- PbTiO3/Na0.5Ag0.5TaO3 on LaAlO3(001): an ML model of a dielectric-dependent hybrid + spin-orbit coupling (remark: this method failed a lab check) VBM of PbTiO3 relative to Na0.5Ag0.5TaO3 0.66 eV
- GdHS2 (P21/m): ML-r²SCAN (remark: without LO-TO splitting) highest-frequency Γ mode without LO–TO splitting 2606 cm^-1
- MgNb2O4 (Pm): ML-HSE06 estimated band-gap energy 1.84 eV
- Y2HfAl3 (Cmcm): ML-r²SCAN electron-phonon resistivity at 300 K 64 μΩ cm
- amorphous Al49La45Na6 oxynitride with 41% N: ML-r²SCAN (remark: a learned potential made the glass) dielectric constant κ (static) 19.0
- cubic Co2FeGa(110) on a cubic AlP(110) substrate, lattice match 4: ML-r²SCAN+rVV10 with HSE06 band edges (remark: this method failed a lab check) barrier height ΦBn 0.46 eV
- Ca7MgO16Zr4 (P3m1), (01-13) face: an ML model of the study of adsorption in HSE06+D4 (starting from r²SCAN's structures) F adsorption energy (HSE06+D4) -0.02 eV
- LaSiNi3SbO10 (P-1): ML-r²SCAN+U (remark: without LO-TO splitting) highest-frequency Γ mode without LO–TO splitting 872 cm^-1